# Learned estimates of DFT results for known or invented materials (not simulated directly)

| Formula | Method | Electron barrier height [eV] |
|---|---|---|
| Cu3Au(111) on MgWO4(010) (wolframite structure) | ML-r2SCAN+rVV10 with HSE06 band edges | 1.06 |
| lithium niobate-type LiTaO3(11−20)/V(110) interface | ML-r2SCAN+rVV10 with HSE06 band edges | 0.94 |
| orthorhombic perovskite-type NaTaO3(010)/Cd(0001) interface | ML-r2SCAN+rVV10 with HSE06 band edges | 0.46 |
| Zn(0001) on GaN(11−20) (wurtzite structure) | ML-r2SCAN+rVV10 with HSE06 band edges | 1.09 |
| scheelite-type SrMoO4(001)/RuAl(110) interface | ML-r2SCAN+rVV10 with HSE06 band edges | 0.94 |
| wurtzite-type BeO(11−20)/CuZn(110) interface | ML-r2SCAN+rVV10 with HSE06 band edges | 5.11 |
| fluorite-type BaF2(110)/Cu(111) interface | ML-r2SCAN+rVV10 with HSE06 band edges | 4.08 |
| rock salt-type BaO(001)/La(001) interface | ML-r2SCAN+rVV10 with HSE06 band edges | -0.07 |
| Co(0001) on La2O3(0001) (A-type sesquioxide structure) | ML-r2SCAN+rVV10 with HSE06 band edges | 1.95 |
| zircon-type ScPO4(100)/Pd(001) interface | ML-r2SCAN+rVV10 with HSE06 band edges | 2.61 |
| Cu(111) on YF3(001) (β-YF3 structure) | ML-r2SCAN+rVV10 with HSE06 band edges | 4.50 |
| Sr-terminated orthorhombic perovskite-type SrHfO3(101)/Sb(0001) interface | ML-r2SCAN+rVV10 with HSE06 band edges | 3.75 |